Approximate values: calculated results with some random noise added.

Method: approximate hybrid DFT (HSE06); property: E(impurity in Si0.5Ge0.5) − E(impurity in Si); structure: the Br interstitial at the interface between Si0.5Ge0.5 and the Si(110) substrate (2D concentration of 1.19×10¹⁴ atoms per cm²) (remark: another sort of site lies lower; the alloy is an ordered stand-in); value: about -0.26 eV.
Within approximate HSE06 with spin–orbit coupling, the valence band offset (Al0.125Ga0.875Sb relative to GaAs0.25Sb0.75) for the AlGaSb (Al fraction 0.125)–GaAsSb (Sb fraction 0.75) heterointerface, pseudomorphic on GaSb(001) comes to about 0.06 eV.
The approximate r2SCAN with hybrid band edges value of the conduction band offset (Ti0.5Y0.5O1.07N0.46 relative to Ge) for a-Ti0.5Y0.5O1.07N0.46 in contact with Ge (remark: a learned potential made the glass; this method failed its lab check) is about 1.6 eV.
Density functional theory with approximate r2SCAN with HSE06 band edges puts the EF − Ev at the interface for Tm on AlGaAs2(001) (remark: this method failed a lab check: a barrier's change between two contacts on one III–V crystal; this method failed a lab check: a barrier's change between two nitrides or other such compounds on Si or Ge; 4f levels left out) at about 1.32 eV.
At the approximate r2SCAN (VASP, relaxed, k points: 4) level, the segregation energy E_seg from the bulk for silicon contacted by amorphous Ti0.50Si0.50 (sample 11) with Al in place of Si at site 1 of plane 3 (4 neighboring Si atoms) is about -0.85 eV.
Entry for a complex of Zr replacing Hf and C replacing O (Zr_Hf–C_O) in m-hafnia: approximate DFT (r2SCAN) lowest energy found at a separation of 4.24 Å relative to the nearest-neighbor pair (charge state -2) = 0.20 eV.
The short answer is that the approximate DFT (r2SCAN) change in ΔEv and ΔEc (Si0.75Ge0.25 − Si) for an interfacial Sn_Ge or Sn_Si defect in the Si0.75Ge0.25/Si(001) heterostructure (2D concentration of 1.69×10¹⁴ atoms per cm²) (remark: the alloy is an ordered stand-in) is about -0.01 eV.
Going by approximate DFT (r2SCAN), the transition level ε(2−/−) measured from the VBM for Ca on Ga's site next to Ca on Ga's site in wurtzite GaN (P63mc) should be 0.90 eV.
Going by approximate hybrid DFT (HSE06), the bulk-to-interface segregation energy ΔE_seg (GaN bulk reference) for Fe replacing Al or Ga at the interface of AlN grown on GaN(0001) (2D concentration of 2.85×10¹⁴ atoms per cm²) should be about -0.07 eV.
System: substitutional As on Ge site 3 of plane 2, with 1 Ge and 3 Si nearest neighbors, in sample 3 of an amorphous Ti0.33(Si,Ge)0.67 contact to Si0.5Ge0.5; functional: approximate r2SCAN (VASP, relaxed); segregation energy E_seg from the bulk: about -0.6 eV.
The approximate hybrid DFT (HSE06) data give the max. ETS over solute jumps for migration of the Al_Ga–V_Ga pair in β-gallium(III) oxide (q=-3) (remark: r2SCAN's barrier changed by -0.31 eV from the smaller supercell to the larger, so it may not be converged in the cell's size) as about 2.52 eV.
Turning to silicon contacted by amorphous Ti0.33Si0.67 (sample 1) with Ga in place of Si at site 1 of plane 2 (4 neighboring Si atoms), the approximate r2SCAN (VASP, relaxed) segregation energy E_seg from the bulk amounts to -0.57 eV.
For a system consisting of a complex of an O vacancy and C replacing O (V_O–C_O) in HZO (Pc, alloy in an ordered configuration) (remark: the host may rearrange around C_O–v_O(+8); C_O–v_O(+8) may not be converged; the host may rearrange around C_O–v_O(+6); C_O–v_O(+6) may not be converged), the approximate PBE0 transition level ε(6+/8+) measured from the VBM is about 2.72 eV.
Applied to a complex of an O vacancy and Al replacing Hf (V_O–Al_Hf) in monoclinic hafnia (P21/c), approximate DFT (r2SCAN) gives the lowest energy found at a separation of 4.98 Å relative to the nearest-neighbor pair (charge state +1) as 0.91 eV.
The value we adopt for the approximate DFT (r2SCAN) energy change on moving the impurity from the main interface site to the Si site in the bulk of Si0.5Ge0.5 of an interfacial Sn_Ge or Sn_Si defect in the Si0.5Ge0.5/Si(001) heterostructure (2D concentration of 1.69×10¹⁴ atoms per cm²) (remark: the alloy is an ordered stand-in) is about -0.02 eV.
